Learned estimates of DFT results for real and hypothetical materials (not calculations):

compound  method  remark  electron barrier [eV]
tetragonal NbP(001) deposited on hexagonal MoSe2(0001)  ML-r2SCAN+rVV10 with HSE06 band edges  this method failed a lab check  0.57